triclinic Hf<sub>3</sub>Zr<sub>3</sub>In<sub>8</sub>O<sub>24</sub> (P-1), substitutional nitrogen on the oxygen site (N<sub>O</sub>), under the most favorable growth conditions for the defect by ML-r²SCAN with HSE06 band edges (remark: further charges may be stable) -> formation energy ΔE<sub>f</sub> with the Fermi level at the center of the bandgap 2.88 eV
rhombohedral ordered Sn<sub>0.125</sub>Ge<sub>0.875</sub>Te (R3m), hydrogen in an interstitial position (H<sub>i</sub>) by an ML model of the study of a defect (r²SCAN+rVV10, against HSE06's band edges) (remark: further charges may be stable) -> energy of formation of the defect with the Fermi energy at the gap centre, in the growth limit that favours it 1.55 eV
orthorhombic PbHoCuSe<sub>3</sub> (Pnma), substitutional vanadium on the copper site, under the most favorable growth conditions for the defect by ML-r²SCAN+rVV10 with HSE06 band edges (remark: further charges may be stable) -> formation energy ΔE<sub>f</sub> with the Fermi level at the center of the bandgap 1.54 eV
C15H10AgN5O4 (P2_1, No. 4), Cl_i defect, at the defect's most favorable μ limit by ML-r²SCAN with HSE06 band edges (remark: further charges may be stable) -> formation energy ΔE<sub>f</sub> with the Fermi level at the center of the bandgap 2.17 eV
orthorhombic Y<sub>3</sub>Bi<sub>5</sub>O<sub>12</sub> (Fmm2), oxygen self-interstitial (O<sub>i</sub>), under the most favorable growth conditions for the defect by ML-r²SCAN with HSE06 band edges (remark: further charges may be stable) -> formation energy ΔE<sub>f</sub> with the Fermi level at the center of the bandgap 0.31 eV
monoclinic Cs<sub>3</sub>Y(PO<sub>4</sub>)<sub>2</sub> (P2<sub>1</sub>), substitutional zirconium on the yttrium site (Zr<sub>Y</sub>), under the most favorable growth conditions for the defect by ML-r²SCAN with HSE06 band edges (remark: further charges may be stable) -> formation energy ΔE<sub>f</sub> with the Fermi level at the center of the bandgap -0.63 eV
trigonal NaNd<sub>5</sub>Se<sub>8</sub> (P-3), selenium vacancy (V<sub>Se</sub>), under the most favorable growth conditions for the defect by ML-r²SCAN with HSE06 band edges (remark: further charges may be stable) -> formation energy ΔE<sub>f</sub> with the Fermi level at the center of the bandgap 0.27 eV
α-BaHf(PO<sub>4</sub>)<sub>2</sub>, substitutional fluorine on the oxygen site (F<sub>O</sub>), under the most favorable growth conditions for the defect by ML-r²SCAN with HSE06 band edges (remark: further charges may be stable) -> formation energy ΔE<sub>f</sub> with the Fermi level at the center of the bandgap 0.59 eV
triclinic (H<sub>2</sub>S)<sub>2</sub>(As<sub>4</sub>S<sub>4</sub>) (P-1), substitutional magnesium on the sulfur site (Mg<sub>S</sub>) by an ML model of the study of a defect (r²SCAN+rVV10, against HSE06's band edges) (remark: further charges may be stable) -> energy of formation of the defect with the Fermi energy at the gap centre, in the growth limit that favours it 2.79 eV
rhombohedral LuMg<sub>2</sub>Cr<sub>3</sub>S<sub>8</sub> (R-3m), sulfur vacancy (V<sub>S</sub>), under the most favorable growth conditions for the defect by ML-r²SCAN+rVV10 with HSE06 band edges (remark: further charges may be stable) -> formation energy ΔE<sub>f</sub> with the Fermi level at the center of the bandgap 1.99 eV
cubic Ag<sub>3</sub>TaS<sub>4</sub> (P-43m), substitutional fluorine on the sulfur site (F<sub>S</sub>), under the most favorable growth conditions for the defect by ML-r²SCAN+rVV10 with HSE06 band edges (remark: further charges may be stable) -> formation energy ΔE<sub>f</sub> with the Fermi level at the center of the bandgap 2.34 eV
trigonal dimagnesium silicate (Mg<sub>2</sub>SiO<sub>4</sub>) (P-3m1), substitutional aluminum on the magnesium site (Al<sub>Mg</sub>), under the most favorable growth conditions for the defect by ML-r²SCAN with HSE06 band edges (remark: further charges may be stable) -> formation energy ΔE<sub>f</sub> with the Fermi level at the center of the bandgap 0.40 eV